# ML estimates for materials that may not exist

| compound | symmetry | system | functional | kL (no isotope scattering) [W/(m K)] |
|---|---|---|---|---|
| BeMgS2 | Pnma | temp. 300 K | ML-r2SCAN+rVV10 | 10 |